Rough figures, taken from calculations and perturbed at random

approximate hybrid DFT (HSE06) run on h-boron nitride in P6_3/mmc, complex formed by a Be substitutional on B and a B antisite on the N site (remark: B_N–Be_B(+3) may not be converged; B_N–Be_B(+1) may not be converged) finished: transition level above valence band (+3/+1) = 1.05 eV